Approximate values from a learned model (not simulated directly).

Ag3Ru on amorphous SiO2 | ML-r2SCAN (remark: a learned potential made the glass) | unrelaxed interfacial separation energy per unit area 0.2 J m⁻²